## hexagonal Hf8HCN6 (space group P63mc)
ML-r²SCAN results
shear modulus: 161 GPa